crystal, space group, system, method, remark, result
Zr56Ca44 metallic glass, -, -, ML-r2SCAN, a learned potential made the glass, formation energy 0.2 eV/atom
crystalline Ti3HfN4 on amorphous ZrO2, -, -, ML-r2SCAN, a learned potential made the glass; this method failed a lab check, effective work function 3.6 eV
"LaYO3(001) deposited on Ca3P4(100) [Fdd2], coincidence cell 2", -, -, ML-r2SCAN+rVV10 with HSE06 band edges, -, valence offset (film less substrate) -2.7 eV
monoclinic CaSeO3 (calcium selenite), "P2_1, No. 4", -, ML-r2SCAN, -, hole mass 5 m_e
Ni(001) on In2O3(01−12) (corundum structure), -, -, ML-r2SCAN+rVV10 with HSE06 band edges, -, electron barrier -0.2 eV
trigonal ScY2N3, "P-3m1, No. 164", Cu in an interstitial position (Cu_{i}), "an ML model of the study of a defect (r2SCAN, against HSE06's band edges)", further charges may be stable, "defect's formation energy in mid-gap, under the growth that favours it 2.9 eV"
β-Ga1.25Al0.75O3/β-Al0.25In0.25Ga1.5O3 interface (substrate: β-Al0.25Ga1.75O3(−201)), -, -, an ML model of a dielectric-dependent hybrid + spin-orbit coupling, this method failed a lab check, hole barrier from the first layer into the second -0.2 eV
Li3HfSnN3, P-4m2, -, ML-r2SCAN+rVV10, -, mean electron mass 0.4 m_e
SrBi2Ta2O9(110) deposited on MgB4(001), -, -, ML-r2SCAN+rVV10 with HSE06 band edges, -, valence offset (film less substrate) -3.6 eV
orthorhombic Bi3Au5Ba2, "Ibam, No. 72", -, ML-r2SCAN+rVV10, -, plasma frequency 2.9 eV
trigonal Ti2CN4, "P-31m, No. 162", -, ML-HSE06, -, predicted band gap 1.9 eV
Zr2Rh deposited on Si(110), -, -, ML-r2SCAN, -, interface energy -0.5 J/m²
BaNiO3(11-20) deposited on TiO2(100) [P4_2/mnm], -, -, ML-r2SCAN+rVV10 with HSE06 band edges, -, valence offset (film less substrate) -0.6 eV
Ba2InNbO6, P21/c, Cr on Nb's site, ML-HSE06, further charges may be stable, transition level above valence band (+1/0) 0.9 eV
SrZnSnF6, P312, at 300 K, ML-r2SCAN+U, -, isotopically pure lattice thermal conductivity 1.1 W/(m K)
rhombohedral SrAl2O7B2, "R-3c, No. 167", Al-on-Sr antisite defect (Al_{Sr}), ML-r2SCAN with HSE06 band edges, further charges may be stable, transition level above valence band (+1/0) 4.6 eV
BiCsSe2, P212121, -, ML-r2SCAN, -, static permittivity 16
film of amorphous Y0.9Be0.1O1.45 on GaN, -, -, ML-r2SCAN with hybrid band edges, a learned potential made the glass; this method failed a lab check, electron barrier 1.5 eV
triclinic Gd2Ge2O7 (gadolinium pyrogermanate), "P-1, No. 2", -, ML-r2SCAN and HSE06, -, static permittivity 14
Zr2SiAsSe2 bilayer, -, -, ML-r2SCAN+rVV10, this method failed a lab check, work of separation 0.42 J/m²
In0.0625Al0.9375As0.5P0.5/In0.5625Al0.375Ga0.0625P interface (substrate: Ge(110)), -, -, ML-HSE06 + spin-orbit coupling, this method failed a lab check, electron barrier from the first layer into the second 0.2 eV
SrCdI4, Cmcm, (111) surface, ML-r2SCAN, -, surface energy 0.1 J/m2
monolayer PdS2 on ZrSiS, -, -, ML-r2SCAN+rVV10 with HSE06 band edges, this method failed a lab check, electron barrier 0.8 eV
Cu2ZnO3, C2/c, "C on O's site, in the growth that favours it most", ML-r2SCAN with HSE06 band edges, further charges may be stable, formation energy with Fermi level in mid gap 5.8 eV
monoclinic IrPa2S6, "P2_1/c, No. 14", -, ML-PBEsol, -, phonon-limited resistivity at 300 K 189 μΩ cm
amorphous Hf63Y32Sr5 oxide, -, -, ML-r2SCAN, a learned potential made the glass, static dielectric constant 19
Fm-3m RbBr(100) on I-42d AgAlSe2(110), -, -, ML-r2SCAN+rVV10 with HSE06 band edges, -, valence offset (film less substrate) -1.4 eV
LaLu0.5Al0.5O3/BaTiO3 interface (substrate: SrZrO3(001)), -, -, an ML model of a dielectric-dependent hybrid + spin-orbit coupling, this method failed a lab check, hole barrier from the first layer into the second -0.1 eV
1L PdSe2/Re(10-10) interface, -, -, ML-r2SCAN+rVV10 with HSE06 band edges, this method failed a lab check, electron barrier 1.3 eV
a-Si27Se41Te32, -, -, ML-r2SCAN+D3, a learned potential made the glass, formation energy -0.2 eV/atom
DyPS4, I41/acd, "Ca on Dy's site, in the growth that favours it most", ML-r2SCAN with HSE06 band edges, further charges may be stable, formation energy with Fermi level in mid gap 0.0 eV
orthorhombic Ru6Sn4Cu5Ac3, "Pmma, No. 51", -, ML-r2SCAN, -, energy of formation -0.3 eV/atom